Machine-learning estimates, not calculations

* ZrSiO4 in I41/amd, interstitial Pd atom, q = +2, zircon-type: surrogate r2SCAN migration barrier 0.82 eV
* zinc-blende ZnS, 0 state of vacancy-mediated N_S (V_S partner): surrogate HSE06 diffusion barrier 2.49 eV
* Ge, Ag(i) carrying total charge +2, diamond-cubic: ML-predicted r2SCAN activation energy for migration 0.41 eV
* tetragonal ZrO2, Fe interstitial, q = +4: ML-predicted HSE06 rate-limiting migration barrier 2.32 eV
* crystalline InGaZnO4, with Ga and Zn ordered in rows, Pt_int carrying total charge 0: estimated r2SCAN energy barrier for diffusion (excluding formation) 1.17 eV
* Ga2O3 in C2/m, Li_Ga with a neighbouring V_Ga in the -5 charge state, β-phase: estimated HSE06 migration barrier 1.65 eV
* GaN in P63mc, 0 state of W_int, wurtzite: ML-estimated r2SCAN migration barrier 1.71 eV
* zinc-blende BAs, +2 state of interstitially diffusing C: ML-predicted r2SCAN long-range migration barrier 1.2 eV
* rutile GeO2, vacancy-assisted N on O sites (with V_O) in the -1 charge state: estimated HSE06 migration barrier 3.88 eV
* CdTe in F-43m, Ti migration by the vacancy mechanism, zinc-blende, on Cd's site, paired with a vacancy of Cd, charge -1: surrogate r2SCAN migration barrier 1.38 eV
* monoclinic HfO2, interstitially diffusing W, q = +6: ML-estimated r2SCAN long-range migration barrier 2.37 eV
* Si3N4, Se_N + V_N complex [0], β-phase: surrogate HSE06 migration barrier 5.19 eV
* Al2O3, Co(i)(0), corundum: ML-estimated HSE06 migration barrier 1.66 eV
* Cu2O in Pn-3m, interstitial Ar diffusion, cuprite, charge 0: ML-predicted r2SCAN diffusion barrier 0.3 eV
* WS2, Br interstitial in charge state +1, bulk 2H: ML-r2SCAN diffusion barrier 0.73 eV
* SnO2, Br(i) carrying total charge -1, rutile: ML-predicted r2SCAN migration barrier 0.39 eV
* Cu in Fm-3m, vacancy-mediated Cr diffusion, fcc, on Cu's site, paired with a vacancy of Cu: surrogate r2SCAN energy barrier for diffusion (excluding formation) 0.74 eV
* AlN in P63mc, vacancy-mediated Se_N (V_N partner) [+2], wurtzite: surrogate HSE06 migration enthalpy 4.89 eV
* W in Im-3m, scandium migration by the vacancy mechanism, bcc, on W's site, paired with a vacancy of W: surrogate r2SCAN migration energy 1.94 eV
* Si in Fd-3m, Mn_Si + V_Si complex in the 0 charge state, diamond-cubic: surrogate r2SCAN migration barrier 1.33 eV
* wurtzite ZnO, interstitial Br with charge +3: surrogate r2SCAN energy barrier for diffusion (excluding formation) 1.03 eV
* Y2O3 in Ia-3, I migration by the interstitial mechanism, bixbyite, charge +3: estimated HSE06 energy barrier for diffusion (excluding formation) 1.86 eV
* GaSb, Mn_int [0], zinc-blende: ML-predicted r2SCAN migration enthalpy 0.35 eV
* SrTiO3 in I4/mcm, migration of interstitial tungsten, tetragonal, charge +2: ML-predicted r2SCAN migration barrier 1.83 eV
* orthorhombic disilicon dinitride oxide, vanadium interstitial migration, charge state 0: ML-r²SCAN migration barrier 0.59 eV
* SiC in P63mc, Ti migration by the vacancy mechanism, 4H, on Si's site, paired with a vacancy of Si, charge -2: surrogate r2SCAN rate-limiting migration barrier 3.94 eV
* La2O3 in P-3m1, interstitially diffusing Zr in charge state +4, hexagonal: estimated r2SCAN rate-limiting migration barrier 1.93 eV
* α-quartz SiO2, diffusing Cu interstitials [+2]: surrogate r2SCAN migration barrier 0.23 eV
* bixbyite In2O3, mobile interstitial W carrying total charge +2: ML-estimated HSE06 long-range migration barrier 1.82 eV
* NiSi2 in Fm-3m, Ga_Ni–V_Ni complex, fluorite-type: ML-estimated r2SCAN rate-limiting migration barrier 3.46 eV
* TiSi2, Sr(Ti) diffusing via V(Ti), C54: ML-r2SCAN migration barrier 3.72 eV
* GaAs in F-43m, Hf(i) carrying total charge +1, zinc-blende: surrogate r2SCAN migration enthalpy 1.78 eV